Predictions of a model fitted to DFT for possibly hypothetical materials (not calculations)

Task: estimate the ML-r²SCAN+rVV10 result for amorphous 51.6SiO$_2$–26.4HfO$_2$–9.9B$_2$O$_3$–12.1ZnO (mol%) (remark: a learned potential made the glass).
Answer: density 4.14 g cm⁻³

Q: What does ML-r²SCAN give for NbPd$_3$ on top of ZnTe(001)?
A: The γ$_{int}$ is 0.75 J m⁻².

Q: What does ML-GGA-PBEsol give for rhombohedral Si$_3$Te$_4$ (R$\bar{3}$m, #166)?
A: The intrinsic resistivity at 300 K is 45.3 uOhm cm.

Task: estimate the ML-r²SCAN+rVV10 with HSE06 band edges result for P6422 TaSi2(10-10) on C2/m SrBi2O4(100) (remark: this method failed a lab check).
Answer: electron Schottky barrier 0.47 eV

Task: estimate the ML-HSE06+D3 result for trigonal Mg$_3$Te$_2$S (P$\bar{3}$1c, #163).
Answer: predicted VBM–CBM gap 1.81 eV

Q: What does ML-r²SCAN+rVV10 with HSE06 band edges give for a film of Pd(001) on Li-terminated LiAlO$_2$(101) (γ-LiAlO2 type)?
A: The electron Schottky barrier is 3.20 eV.

Task: estimate the ML-r²SCAN+rVV10 result for rhombohedral MgBi$_2$Te$_4$ (R$\bar{3}$m, #166) (for T = 300 K).
Answer: κ$_{lat}$ without phonon-isotope scattering 1.51 W/(m·K)

Q: What does ML-r²SCAN+rVV10 give for cubic ZnGa$_2$O$_4$ (Fd$\bar{3}$m, #227)?
A: The directionally averaged lattice thermal conductivity κ$_l$ at room temperature for a monoisotopic composition (Peierls–Boltzmann equation, r2SCAN) is 24.7 W/(m·K).

Q: What does ML-r²SCAN give for NbZn3 on 6H-SiC(000-1)?
A: The γ$_{int}$ is 1.73 J m⁻².

Task: estimate the ML-r²SCAN result for crystalline HfW on amorphous Al2O3 (remark: a learned potential made the glass).
Answer: work of separation W$_{sep}$ without relaxation 3.88 J m⁻²

Task: estimate the ML-r²SCAN+rVV10 with HSE06 band edges result for Ti(0001) (P6$_3$/mmc) on a CsS(101) (Immm) substrate (remark: this method failed a lab check).
Answer: electron Schottky barrier 1.11 eV

Q: What does ML-r²SCAN+rVV10 with HSE06 band edges give for a film of Re(0001) on C(111) (diamond structure)?
A: The electron Schottky barrier is 4.06 eV.

Q: What does ML-r²SCAN give for monoclinic RbIrSO (Pm, #6)?
A: The ΔH$_f$ is -1.06 eV/atom.

Q: What does ML-r²SCAN give for a dilute Bi impurity in Ag?
A: The ΔH$_{sol}$ (elemental solute reference) is 0.58 eV.

Task: estimate the ML-r²SCAN+rVV10 result for a (331)-oriented cubic Si$_2$CoIn surface (Fm$\bar{3}$m, #225).
Answer: WF 4.47 eV

Task: estimate the ML-HSE result for cubic In$_3$NiSe$_4$ (I$\bar{4}$3m, #217).
Answer: predicted VBM–CBM gap 0.24 eV

Q: What does ML-r²SCAN give for Mg$_3$La on top of SiGe(110)?
A: The γ$_{int}$ is -0.43 J m⁻².

Q: What does ML-r²SCAN give for the (100) surface plane of Mn2AuTe6 (P21/c, #14)?
A: The WF is 5.05 eV.

Task: estimate the ML-r²SCAN+U result for a (001)-oriented monoclinic K$_2$Ti$_4$O$_9$ surface (P2$_1$/m, #11) (from the bulk band edges).
Answer: ionisation energy 5.73 eV

Task: estimate the ML-r²SCAN result for tetragonal La$_2$ZnBi$_4$ (P$\bar{4}$m2, #115).
Answer: ΔH$_f$ -0.76 eV/atom

Task: estimate the ML model of a dielectric-dependent hybrid + spin-orbit coupling result for β-Al0.5In0.5GaO3/β-Al1.25In0.5Ga0.25O3 on β-Ga2O3(−201) (remark: this method failed a lab check).
Answer: band offset VBM(β-Al$_{0.5}$In$_{0.5}$GaO$_3$) − VBM(β-Al$_{1.25}$In$_{0.5}$Ga$_{0.25}$O$_3$) 0.32 eV

Q: What does ML-r²SCAN give for Ta4CoN2 (Cmcm)?
A: The elastic shear modulus is 132 GPa.

Task: estimate the ML-r²SCAN with hybrid band edges result for the amorphous Y$_{0.8}$Hf$_{0.2}$O$_{1.6}$–4H-SiC interface (remark: a learned potential made the glass; this method failed a lab check).
Answer: conduction band offset (Y$_{0.8}$Hf$_{0.2}$O$_{1.6}$ relative to 4H-SiC) 0.10 eV

Q: What does ML-GGA-PBEsol give for Co3AlSi5 (Imm2)?
A: The intrinsic resistivity at 300 K is 13.0 uOhm cm.

Q: What does ML-r²SCAN+rVV10 with HSE06 band edges give for a film of Bi(0001) on In$_2$O$_3$(01$\bar{1}$2) (corundum structure)?
A: The electron Schottky barrier is 0.05 eV.

Task: estimate the ML-r²SCAN+rVV10 with HSE06 band edges result for C2/c Y2GeO5(110) on I4/mcm BaTe2(112).
Answer: band offset VBM(Y$_2$GeO$_5$) − VBM(BaTe$_2$) -3.54 eV

Q: What does an ML model of a dielectric-dependent hybrid + spin-orbit coupling give for the LaGaO$_3$/SrGeO$_3$ heterojunction (substrate: AgNbO$_3$(001)) (remark: this method failed a lab check)?
A: The band offset CBM(SrGeO$_3$) − CBM(LaGaO$_3$) is -3.31 eV.

Task: estimate the ML-HSE06 + spin-orbit coupling result for the Si/Ge$_{1-x}$Sn$_x$ (x = 0.03125) heterojunction (substrate: Si(110)) (remark: this method failed a lab check).
Answer: band offset CBM(Ge$_{0.96875}$Sn$_{0.03125}$) − CBM(Si) 0.06 eV

Q: What does ML-HSE give for monoclinic CsCeCuI$_6$ (C2, #5)?
A: The predicted VBM–CBM gap is 1.48 eV.

Task: estimate the ML-r²SCAN+rVV10 result for P63/mmc TaS2(0001) on Aea2 Si2CN4(100) (remark: this method failed a lab check).
Answer: separation work 0.38 J m⁻²

Q: What does ML-r²SCAN give for a (103)-oriented tetragonal CuAu$_2$Ga$_6$ surface (I4/mmm, #139)?
A: The surface energy γ is 0.85 J m⁻².

Task: estimate the ML-HSE result for tetragonal MgCrO$_4$ (I$\bar{4}$, #82).
Answer: predicted VBM–CBM gap 4.30 eV